{"compound": "MgIn4Si2", "space_group": "R-3m, #166", "method": "ML-DFT (r2SCAN)", "estimated energy band gap [eV]": 0.0}
{"compound": "(110) BiPO4 surface", "space_group": "Pnma, #62", "method": "ML-DFT (r2SCAN)", "ionization potential [eV]": 7.2}